Estimates, from a fitted model

ML-estimated band gap [electronvolts]:
Ba0.97Sr0.03TaNO2: 1.88
Sn0.11TePb0.89: 0.20
LaZn0.97Mn0.03AsO: 1.39
Zn3Ag8B2S10: 2.23
PI2.7Br0.3: 2.46
Ba3InSb3: 0.57
H0.9Ir0.1: 5.48
La3AsSe5Br2: 2.04
KPrSiS4: 3.53
Ca2MnGe2S6O: 3.10
Ge0.02Pb0.98S: 0.46
VSeO5: 2.29
GaIO: 3.36
Fe1.88Sr0.12SiO4 (Fd-3m): 2.66
CsLiZrS3: 2.29
K4Ba4CdSi2Se11: 2.80